Estimated by a model fitted to DFT

Compound  Symmetry  System  Functional  Result
C  No. 227  (Mnᵢ + Oᵢ) complex  surrogate HSE06  Eb for neutral pair from neutral constituents (positive = bound) 3.35 eV
HfO2  Pca21  Si on Hf's site next to interstitial Hf  ML-predicted HSE06  Eb for EF = Ev + Eg/2 (positive = bound) 1.74 eV
wurtzite AlN  P63mc  Re on Al's site next to interstitial Cl  ML-estimated HSE06  Eb for (Re_Al–Clᵢ) (q = -2) formed from Re_Al (q = -1) + Clᵢ (q = -1) (positive = bound) 0.53 eV
rutile SnO₂  No. 136  (As_Sn + S_O) complex  ML-predicted HSE06  Eb for (As_Sn–S_O) (q = +1) formed from As_Sn (q = +1) + S_O (q = 0) (positive = bound) 0.53 eV
zinc-blende BN  -  (Hf_B + Naᵢ) complex  ML-estimated HSE06  Eb for p-type limit, EF = Ev (positive = bound) -0.33 eV
alpha-quartz SiO2  P3221  interstitial Cr next to interstitial H  surrogate HSE06  Eb for p-type limit, EF = Ev (positive = bound) -1.76 eV
3C-SiC  F-43m  C on Si's site next to In on C's site  ML-HSE06  Eb for (C_Si–In_C) (q = 0) formed from C_Si (q = 0) + In_C (q = 0) (positive = bound) 2.26 eV
alpha-Al₂O₃  No. 167  (V_O + Crᵢ) complex  ML-HSE06  Eb for (V_O–Crᵢ) (q = 0) formed from V_O (q = 0) + Crᵢ (q = 0) (positive = bound) 1.61 eV